MoS₂ monolayer in contact with Rh(100) by ML-r2SCAN+rVV10 -> W_ad (unrelaxed) 1.91 J/m2
Ca₀.₅Pb₀.₅HfO₃/Ba₀.₅Ca₀.₅ZrO₃ heterojunction on SrTiO₃(001) by an ML model of a dielectric-dependent hybrid + SOC (remark: this method failed a lab check) -> ΔE_c (Ba₀.₅Ca₀.₅ZrO₃ relative to Ca₀.₅Pb₀.₅HfO₃) -0.35 eV